interface of β-In0.5Al0.5GaO3 with β-AlGa0.5In0.5O3, pseudomorphic on β-Al0.75Ga1.25O3(−201) by an ML model of a dielectric-dependent hybrid + SOC (remark: this method failed a lab check) → conduction band offset Ec(β-AlIn0.5Ga0.5O3) − Ec(β-Al0.5In0.5GaO3) 0.2 eV
interface of PbSn0.25Hf0.75O3 with PbHfO3, pseudomorphic on BaHf0.5Sn0.5O3(001) by an ML model of a dielectric-dependent hybrid + SOC (remark: this method failed a lab check) → conduction band offset Ec(PbHfO3) − Ec(PbHf0.75Sn0.25O3) 0.1 eV
interface of β-In0.5Al0.5GaO3 with β-In0.25Al0.75GaO3, pseudomorphic on β-Ga2O3(010) by an ML model of a dielectric-dependent hybrid + SOC (remark: this method failed a lab check) → conduction band offset Ec(β-Al0.75In0.25GaO3) − Ec(β-Al0.5In0.5GaO3) 0.6 eV
NaSbO3/LaScO3 on SrSnO3(001) by an ML model of a dielectric-dependent hybrid + SOC (remark: this method failed a lab check) → conduction band offset Ec(LaScO3) − Ec(NaSbO3) 3.8 eV